Crystal & Space group & System & Theory & Remark & Ionization potential [eV] \\
\hline
K$_4$Y$_2$S$_5$ (potassium yttrium sulfide) & P2$_1$/m, monoclinic & (11$\bar{1}$) slab & ML-r²SCAN+rVV10 & - & 4.27 \\
NaO$_{18}$Sn$_5$Sr$_3$Y$_3$ & P2$_1$/m, monoclinic & (10$\bar{1}$) slab & ML-DFT-r2SCAN & - & 5.41 \\
BaCaTa$_2$O$_7$ (barium calcium tantalum oxide) & Immm, orthorhombic & (013) slab & ML-DFT-r2SCAN & - & 5.90 \\
Bi$_2$PtO$_4$ (bismuth platinum oxide) & Pnma, orthorhombic & (001) slab & ML-DFT-r2SCAN & - & 4.12 \\
RbPdF$_5$ (rubidium palladium fluoride) & Imma, orthorhombic & (105) slab & ML-DFT-r2SCAN & - & 8.05 \\
C$_8$H$_{16}$N$_2$O$_8$S$_2$ & P$\bar{1}$, triclinic & (110) slab & ML-r²SCAN+rVV10 & - & 6.58 \\
intermetallic RuGa$_2$Al & P4$_2$/mnm, tetragonal & (201) slab & ML-DFT-r2SCAN & - & 4.60 \\
Tm$_2$Sn$_2$O$_7$ (thulium tin oxide) & Fd$\bar{3}$m, cubic & (111) slab & ML-DFT-r2SCAN & 4f levels left out & 5.98 \\
Al$_2$Se$_5$ (aluminum selenide) & I4/m, tetragonal & (110) slab & ML-DFT-r2SCAN & - & 5.86 \\
O$_5$Sb$_2$Ti & P2$_1$/c, monoclinic & (100) slab & ML-DFT-r2SCAN & - & 6.09 \\
K2Ta15O32 & P-1 & (010) surface & ML-DFT-r2SCAN & - & 3.82 \\
SrPd2F6 & C2/m & (10-1) surface & ML-r²SCAN+rVV10 & - & 6.37 \\
Al$_2$STe$_2$ & Pmmn, orthorhombic & (001) slab & ML-DFT-r2SCAN & - & 5.90 \\
LiInS$_2$ (lithium indium sulfide) & Pca2$_1$, orthorhombic & (010) slab & ML-DFT-r2SCAN & - & 6.58 \\
As$_5$In$_6$KTe$_2$ & P$\bar{1}$, triclinic & (10$\bar{1}$) slab & ML-r²SCAN+rVV10 & - & 4.70 \\
C$_8$H$_8$CuN$_6$O$_4$ & P2$_1$/c, monoclinic & (11$\bar{2}$) slab & ML-DFT-r2SCAN & - & 6.13 \\